Surrogate-model predictions

| compound | theory | remark | work of separation [J/m²] |
|---|---|---|---|
| Ag(001) in contact with YF3(010) | estimated r2SCAN+rVV10 | this method failed a lab check: a work of adhesion's change between two substrates | 0.4 |